Estimated by a model fitted to DFT

{"formula": "SrF2 (111) [Fm-3m] with a Nb2Se3 (10-1) [P21/m] overlayer", "xc": "estimated r²SCAN+rVV10", "remark": "this method failed a lab check: work of separation", "work of separation per unit area [J/m^2]": 0.47}
{"formula": "Ag2BaGeS4 (100) [I-42m] with a CeO2 (111) [Fm-3m] overlayer", "xc": "estimated r²SCAN+rVV10", "work of separation per unit area [J/m^2]": 0.59}
{"formula": "BaCu4S3 (010) [Cmcm] with a Co2FeAl (100) [Fm-3m] overlayer", "xc": "estimated r²SCAN+rVV10", "remark": "this method failed a lab check: work of separation", "work of separation per unit area [J/m^2]": 1.82}
{"formula": "R-3m Bi(01-12) on Pm-3m ScAl3(100)", "xc": "estimated r²SCAN+rVV10", "work of separation per unit area [J/m^2]": 1.46}
{"formula": "Ti (0001)/Ni2Si (210)", "xc": "estimated r²SCAN+rVV10", "remark": "this method has passed no lab check, and failed one on pairs that react", "interface separation energy [J/m^2]": 4.65}
{"formula": "NiPS3 (001) [C2/m] with a NiTe2 (0001) [P-3m1] overlayer", "xc": "estimated r²SCAN+rVV10", "remark": "this method failed a lab check: work of separation", "work of separation per unit area [J/m^2]": 0.31}
{"formula": "TaB (111) [Cmcm] with a Sn (101) [I41/amd] overlayer", "xc": "estimated r²SCAN+rVV10", "work of separation per unit area [J/m^2]": 2.4}
{"formula": "MgO2H2 (0001) [P-3m1] with an YbIn (111) [Pm-3m] overlayer", "xc": "estimated r²SCAN+rVV10", "remark": "this method failed a lab check: work of separation", "work of separation per unit area [J/m^2]": 0.97}
{"formula": "NiSi (001) [Pnma] with a Mo5Ge3 (100) [I4/mcm] overlayer", "xc": "estimated r²SCAN+rVV10", "work of separation per unit area [J/m^2]": 2.95}
{"formula": "AlN (10-10) [P63mc] with an Ag (100) [Fm-3m] overlayer", "xc": "estimated r²SCAN+rVV10", "remark": "this method failed a lab check: work of separation", "work of separation per unit area [J/m^2]": 1.47}
{"formula": "Ce(111) on TiO2-ended BaTiO3(001) (cubic perovskite structure)", "xc": "estimated r²SCAN+rVV10", "remark": "this method failed a lab check: a work of adhesion's change between two substrates", "interface separation energy [J/m^2]": 2.92}
{"formula": "P42/mnm FeGa3(001) on Pa-3 PtAs2(100)", "xc": "estimated r²SCAN+rVV10", "work of separation per unit area [J/m^2]": 2.18}